About these data: all values are estimated by a machine-learned model of the named method and are neither calculated nor measured. Some random noise has been added.

System: a pair of adjacent defects in La2O3 (P-3m1) comprising a single Cu interstitial and Re substituting for La; functional: ML-HSE06; pair binding energy (neutral charge states, negative if unbound): 2.4 eV.
The ML-HSE06 number for the defect-pair binding energy of a complex of an interstitial Pt atom and N occupying one O site at nearest-neighbour separation in SnO (P4/nmm) (remark: all defects neutral) is 0.9 eV.
Method: ML-HSE06; property: neutral complex binding energy; structure: an interstitial Hf atom directly beside In at a site normally held by B in BN (F-43m); value: 0.0 eV.
For reference, the ML-HSE06 pair binding energy for a complex of a single Ag interstitial and Sc occupying one Si site at nearest-neighbour separation in 4H-SiC (remark: all defects neutral) is about 3.45 eV.
Checked the ML-HSE06 pairwise binding energy for a single H adatom and a single S adatom on neighbouring sites in monolayer WSe2 (remark: all defects neutral) and got about 1.4 eV.
When F substituting for C paired with B at an interstitial site at nearest-neighbour distance in 3C-SiC is treated with ML-HSE06, the pair binding strength (energy by which the neutral pair lies below its separate neutral constituents) is 2.17 eV.
In the case of the nearest-neighbour pair of interstitial Ni and an interstitial vanadium atom in bixbyite Sc2O3, the binding energy (energy released when two neutral defects form a neutral pair) from ML-HSE06 is 0.56 eV.
The table lists the ML-HSE06 neutral-pair binding energy for the Cu_i defect and interstitial vanadium on neighbouring sites in monoclinic HfO2 as -0.1 eV.
Property: complex binding energy (sum of the two neutral formation energies minus that of the neutral pair); system: the 1NN complex of the V_Al defect with Mo substituting for Al in zinc-blende AlAs; ML-HSE06 value: 1.3 eV.
Q: What is the ML-HSE06 neutral-pair binding energy for Hf at a site normally held by Y in the first coordination shell of a single Cu atom replacing Y in bixbyite Y2O3? A: 3.8 eV.
Density functional theory with ML-HSE06 puts the binding energy (neutral pair relative to its separate neutral parts, positive if bound) for Ga on the B sublattice immediately neighbouring an interstitial Fe atom in cubic BN at 0.9 eV.
The ML-HSE06 result for the pairwise binding energy of a complex of Ca at a site normally held by In and a single F atom replacing O at nearest-neighbour separation in bixbyite In2O3 (remark: all defects neutral) is about 3.1 eV.
